Within ML-DFT-r2SCAN, TlNpO4 (C2/c) is found to have an effective mass (holes) of 2.72 mₑ.